Output of a DFT surrogate for possibly hypothetical materials.

CaAu5 contact on 3C-SiC (100) / ML-r2SCAN with HSE06 band edges (remark: this method failed a lab check) / Ec − EF at the interface: 0.32 eV
non-crystalline Ti0.45Si0.45Ta0.1O1.18N0.58 / ML-r2SCAN (remark: a learned potential made the glass) / ΔEf: -2.26 eV/atom
non-crystalline P2O5-ZrO2-MgO (molar ratio 44.9:29:26.1) / ML-r2SCAN (remark: a learned potential made the glass) / static dielectric constant: 7.30
MnZnGa4Se8 in C2 / ML-r2SCAN / electron effective mass: 0.218 m_e
CuZn(110) on ZnF2(110) (rutile structure) / ML-r2SCAN+rVV10 (remark: this method failed a lab check) / ideal work of separation: 0.64 J/m^2
BaLa2Sc2O7 in P4_2/mnm, tetragonal, substitutional francium on the barium site / ML-HSE06 (remark: further charges may be stable) / (+/0) level relative to the valence band maximum: 0.57 eV
trigonal Nd2O2S (0001) with a cubic LaZn (110) overlayer / ML-r2SCAN+rVV10 with HSE06 band edges (remark: this method failed a lab check; 4f levels left out) / Ec − EF at the interface: 0.65 eV
K2SrThTe4 in P2/m / ML-HSE06 / predicted band gap: 2.02 eV